Please note that all values here are machine-learned estimates of the indicated method's results, not actual calculations or measurements. Some random noise has been added.

Note on the Ba_Ge–Cl_i complex in rutile germania (P4_2/mnm): binding energy E_b (energy released on pairing) for neutral pair from neutral constituents with estimated HSE06 is 2.99 eV.
Here the segregation energy (best interface site versus semiconductor bulk, negative values favour pile-up) for interstitial F at the interface of Ti2Cu3 on Si (110) (remark: an idealized interface) is given by estimated r2SCAN as about -0.8 eV.
The estimated HSE06 value of the binding energy (positive if they attract) (between neutral defects) for a Fe–O defect pair (FeW–OSe) in 2H-WSe2 (P63/mmc) is about -0.4 eV.
Note on substitutional S at the interface of Ni2Si (Co2Si type) on SiGe (110) (remark: an idealized interface): interfacial segregation energy (energy at the preferred interface site, taking the semiconductor interior as zero) with estimated r2SCAN is about -2.05 eV.
We report the estimated r2SCAN work of separation after relaxation for CoSi2 (111) (fluorite structure) coated with Bi (0001), with a sheet density of 7.4e14 B atoms per cm² at the boundary (remark: not checked against measurements) as about 0.5 J m⁻².
Estimated HSE06 predicts the binding energy (neutral pair from neutral constituents, positive means attraction) for Ag on Ga's site next to vanadium on Ga's site in β-Ga2O3 (C2/m) to be 3.8 eV.
If you need the interfacial segregation energy for one Cr atom in an interstitial position at the interface that Si (111) forms with Ti3Ga (remark: an idealized interface), estimated r2SCAN gives about -2.6 eV.
